Estimated by a model fitted to DFT

HfRu(110) [Pm-3m]/MoN(10-11) [P63mc] interface; ML-predicted r2SCAN+rVV10; work of separation 4.2 J/m²